Estimates from a network trained on simulations (not calculations):

ML-DFT-PBEsol run on tetragonal HoRu2Ge2 (space group I4/mmm, tetragonal) finished: shear modulus = 66 GPa